Output of a DFT surrogate:

La2AlCa in No. 8 by ML-r²SCAN+rVV10 → R(450 nm) 60.2 %